Surrogate-model predictions

ML-estimated r²SCAN+rVV10 run on Fm-3m NbN(100) on Fm-3m BaF2(111) (remark: this method failed a lab check: work of separation) finished: work of interfacial separation = 0.8 J/m^2
ML-estimated r²SCAN+rVV10 run on TaP (101) (I4₁md)/Ti₂AlN (0001) (P6₃/mmc) stack finished: work of interfacial separation = 4.5 J/m^2
ML-estimated r²SCAN+rVV10 run on Pna21 CdP2(010) on P-1 HfZrO4(101) [baddeleyite (-101)] finished: work of interfacial separation = 0.7 J/m^2
ML-estimated r²SCAN+rVV10 run on PdGa (100) (P2₁3)/BaAgSb (101̄0) (P6₃/mmc) stack (remark: this method failed a lab check: work of separation) finished: work of interfacial separation = 1.2 J/m^2
ML-estimated r²SCAN+rVV10 run on TbVO₄ (100) (I4₁/amd)/V₂O₅ (001) (P2₁/m) stack finished: work of interfacial separation = 0.5 J/m^2
ML-estimated r²SCAN+rVV10 run on I4/mcm CuAl2(101) on P-62m Pd2Ge(10-10) finished: work of interfacial separation = 3 J/m^2
ML-estimated r²SCAN+rVV10 run on Fe (110)/orthorhombic perovskite-type SrSnO₃ (001) (remark: this method failed a lab check: a work of adhesion's change between two substrates) finished: work of separation (WoS) = 2.5 J/m^2
ML-estimated r²SCAN+rVV10 run on Ta₂Ni (101) (I4/mcm)/Ti₅Al₂C₃ (0001) (R3̄m) stack finished: work of interfacial separation = 4.3 J/m^2